crystal	space group	system	theory	result
Ca4ZnPt2O9	Pmn21	-	ML-DFT-r2SCAN	predicted band gap E_g 2.2 eV
Rb6KO4	P63mc	-	ML-DFT-r2SCAN	incompressibility 23 GPa
Co2Ni	P-3m1	Co migration by the vacancy mechanism, path: the easiest	ML-r²SCAN on a learned potential's paths	migration barrier E_m 1.0 eV
Cs3Sr5Ge4Ta4H24	P4/mmm	-	ML-DFT-r2SCAN	predicted band gap E_g 0.0 eV